# ML estimates for possibly hypothetical materials (not simulated directly)

Calculations on CuGaRhS4 (space group P4122, tetragonal) with ML-r²SCAN yield a D(E_F) of 0.74 per eV per atom.
With ML-r2SCAN+U+rVV10, we obtain for Zn8Cr3SO20 (space group P3m1) a Young's modulus of 92 GPa.
Calculations on Hf(HPO3)2 (space group P-3m1, trigonal) with ML-HSE yield a predicted direct gap E_g^dir of 6.80 eV.
With ML-r²SCAN, we obtain for TaTcMo4 (space group Cmmm, orthorhombic) a ρ_0λ along the best axis of 8.4 ×10⁻¹⁶ Ω m².
With ML-r²SCAN, we obtain for Ta5Os4Ru (space group P4/mmm) a cohesion energy of 7.95 eV/atom.
Calculations on C6Cs3ClF5N (space group P-1, triclinic) with ML-HSE yield a predicted band gap in the presence of spin-orbit coupling of 4.82 eV.
With ML-r²SCAN, we obtain for Li2CuZn3Al4 (space group P-4m2, tetragonal) a plasmonic figure of merit −ε′/ε″ at 633 nm of 0.02.
With ML-r²SCAN, we obtain for a neutral selenium monovacancy (V(Se)) in Ac3AsSe3 (space group R3c, rhombohedral) a total magnetic moment change ΔM upon vacancy formation of 0.001 Bohr magnetons.